ML-r2SCAN gives LiPdF4 [P2_1/c] a bulk modulus B of 57 GPa. ML-RPBE gives a (02-21)-oriented surface of Ta2W2C3 [R-3m] an adsorption energy of atomic hydrogen at the GGA-RPBE level of -0.6 eV. ML-r2SCAN predicts that the interface between Pd5B2 and InGaP2(110) has an interfacial energy of 0.4 J m-2. ML-r2SCAN+rVV10 gives melt-quenched amorphous 58.7In2O3·22.2SnO2·11.1MgO·7.9GeO2 (remark: a learned potential made the glass) a density of 6.6 g/cc.